Estimates, from a fitted model

Columns: ML-estimated Young's modulus [GPa]; ML-estimated highest phonon frequency [THz]; ML-estimated bulk modulus [GPa]
HfCeWC3 = 290, 24.0, 200
Ba0.5Zn0.5C2 = 42, 59.8, 43
Ni0.63Nb0.37C [#225] = 310, 25.0, 250
InFe3N = 240, 17.4, 180
CPd5 = 130, 17.0, 180
Ni3CoSb = 160, 8.04, 160
I2O7 = 58, 27.3, 28
LuSi12 = 140, 14.4, 90
Ta0.3168Se0.0132Fe0.335Al0.335 = 240, 12.7, 190
Ti0.5Mo0.5C = 500, 21.2, 300
Sr(HO)2 = 48, 118, 32
Pd0.35Ag0.65 = 110, 5.56, 130
Li2S0.95Se0.05 [P21/c] = 73, 12.7, 39
Ce3Ga2 = 61, 5.48, 46
Zr3Si2Sn = 200, 11.7, 130
Fe0.01Al0.99 = 90, 9.65, 79